Within ML-r²SCAN+U and HSE06, Ta2MnTe2CO12 (I-4m2) is found to have an electronic dielectric constant of 4.11.
In₄Ga₂Se₉ (P2₁/m) was studied in ML-hybrid DFT (HSE06), where its electronic dielectric constant equals 7.08.